compound & functional & remark & elastic modulus [GPa] \\
\hline
amorphous Se51Ca26Sb23 oxide & ML-r2SCAN+rVV10 & a learned potential made the glass & 47.6 \\
amorphous Ge47Te38S15 & ML-r2SCAN+rVV10 & a learned potential made the glass & 29.0 \\
amorphous Ta49La26Nb25 oxide & ML-r2SCAN+rVV10 & a learned potential made the glass & 80 \\
amorphous Al68Nb32 oxide & ML-r2SCAN+rVV10 & a learned potential made the glass & 128 \\
glassy silicon magnesium oxynitride (Mg/(Si+Mg) = 0.45, N/(N+O) = 0.5) & ML-r2SCAN+rVV10 & a learned potential made the glass & 154 \\
amorphous Ca69La31 & ML-r²SCAN & a learned potential made the glass; the modulus is about 15% above a fully relaxed glass's & 19.2 \\
glassy Zn$_{0.63}$Mg$_{0.26}$Ge$_{0.11}$O$_{1.11}$ & ML-r2SCAN+rVV10 & a learned potential made the glass & 95 \\
amorphous Hf51In30Al14Zr5 oxide & ML-r2SCAN+rVV10 & a learned potential made the glass & 134 \\